Estimated by a model fitted to DFT

Co migration by the interstitial mechanism in GeO2 (P3121) (α-quartz, charge +3) was studied in ML-estimated hybrid DFT (HSE06), where its migration barrier equals 0.47 eV.